Calculated results with some random noise added

We ran approximate HSE06 on the P_Si-V_Ge pair in zinc-blende SiGe (an ordered alloy) (remark: P_Si–v_Ge(+1) can rearrange into a lower defect; P_Si–v_Ge(0) can rearrange into a lower defect; at or just beyond a band edge in HSE06) and found that its +1/0 charge-state transition energy above the VBM is -0.07 eV.